Approximate values from a learned model for possibly hypothetical materials (not calculations).

## triclinic Ba₄P₂S₁₅N₇ [P-1, #2]
ML-r2SCAN+rVV10 results
predicted bandgap energy: 1.0 eV